Properties predicted by machine learning (not first-principles results)

monolayer arsenene on CuZn(110) was studied in ML-r2SCAN+rVV10 with HSE06 band edges (remark: this method failed a lab check), where its electron barrier height equals 0.59 eV.
Within ML-DD-RSH-CAM, Li substituting for Ca (LiCa) in lanthanum calcium oxyborate (Cm) (remark: further charges may be stable) is found to have an acceptor level (0/-1) above E_v of 2.26 eV.
Within ML-r2SCAN with HSE06 band edges, the Ni₂In/β-Ga₂O₃ (001) contact (remark: this method failed a lab check) is found to have an electron barrier height of 0.89 eV.
Re (0001)/monolayer MoS₂ was studied in ML-r2SCAN+rVV10, where its unrelaxed interfacial cleavage energy equals 1.61 J m-2.